compound	space group	case	functional	remark	result
ZrBi2Se6	R3	at 300 K	ML-r²SCAN+rVV10	-	lattice thermal conductivity κ_pure of isotopically pure material 1.4 W m⁻¹ K⁻¹
trigonal SrSTeO6	P312	-	ML-HSE	-	ion-clamped dielectric constant 3.4
La3AgSnS7	P63	Y on La's site	ML-r²SCAN with HSE06 band edges	further charges may be stable	(0/+) CTL above the VBM 0.2 eV
film of La3Ni on a-HfO2, interfacial oxygen 4.5 nm⁻²	-	-	ML-r²SCAN	a learned potential made the glass	unrelaxed work of adhesion 3.5 J/m²
orthorhombic Sr2NbWN5	Cmc2_1	-	ML-r²SCAN+rVV10	-	estimated bandgap energy 2.0 eV
triclinic HoInAg2I2O9	P-1	-	ML-r²SCAN	-	static relative permittivity 14
Cmc2_1 Ge2ON2(110) with a Fd-3m MgCu2(110) overlayer	-	-	ML-r²SCAN+rVV10 with HSE06 band edges	this method failed a lab check	Schottky barrier height for electrons 1.2 eV
triclinic Ag3AuIn2(WO4)6	P-1	-	ML-r²SCAN, quasi-harmonic to first order	-	r2SCAN-calculated average linear thermal expansivity at T = 300 K 7 ×10⁻⁶ K⁻¹
Pa-3 PdSb2(111)/Fm-3m SnTe(100) stack	-	-	ML-r²SCAN+rVV10	this method failed a lab check	W_sep 1.1 J/m²
triclinic SrFe2(V2O7)2	P-1	(001) slab, from the bulk band edges	ML-r²SCAN+U	-	ionization potential (IP) 7.3 eV
orthorhombic Ce3S4NF	Amm2	(031) slab	ML-r²SCAN	-	ionization potential (IP) 5.6 eV
triclinic Bi2O3(SeO4)	P1	-	ML-r²SCAN	-	effective mass (holes) 5 m_e
tetragonal GaFe2Pd	I-4m2	-	ML-r²SCAN	-	estimated bandgap energy 0.0 eV
R-3m KErTe2(10-14) with a Fm-3m Pt(100) overlayer	-	-	ML-r²SCAN+rVV10 with HSE06 band edges	this method failed a lab check; 4f levels left out	Schottky barrier height for electrons 0.9 eV
monoclinic platinic sulfate	C2/m	(110) slab, from the bulk band edges	ML-r²SCAN+rVV10	-	ionization potential (IP) 8.7 eV
Pm-3m VIr3(100)/Pnma YCuS2(101) stack, coincidence cell 2	-	-	ML-r²SCAN+rVV10	this method failed a lab check	W_sep 2.3 J/m²
tetragonal CeAu2Ga2	I4/mmm	-	ML-r²SCAN	-	electrical resistivity at 300 K 32 μΩ·cm
Sr3Nb3P2S9	R3m	-	ML-r²SCAN+rVV10	without LO-TO splitting	top zone-centre optical mode 542 1/cm
Rb4P2O7	P63/mmc	-	ML-r²SCAN, quasi-harmonic to first order	-	r2SCAN-calculated average linear thermal expansivity at T = 300 K 21 ×10⁻⁶ K⁻¹
tetragonal Mn2ZnAs2	P4_2/nmc	(101) slab, from the bulk band edges	ML-r²SCAN+rVV10	-	ionization potential (IP) 4.6 eV
cubic Sc6Ru7Al16	Fm-3m	-	ML-r²SCAN	-	estimated bandgap energy 0.0 eV
Nb2CS2/ML MoTe2 contact	-	-	ML-r²SCAN+rVV10 with HSE06 band edges	this method failed a lab check	Schottky barrier height for electrons 1.4 eV
monoclinic magnesium molybdate	P2/c	(11-1) slab, from the bulk band edges	ML-r²SCAN	-	ionization potential (IP) 8.1 eV
CaSnO3/NaSbO3 interface grown on SrTiO3(001)	-	-	an ML model of a dielectric-dependent hybrid+SOC	this method failed a lab check	valence band offset Ev(CaSnO3) − Ev(NaSbO3) 0.1 eV